crystal	method	remark	work of separation W_sep [J m-2]
bilayer of ScAgP₂Se₆	ML-r2SCAN+rVV10	this method failed a lab check	0.253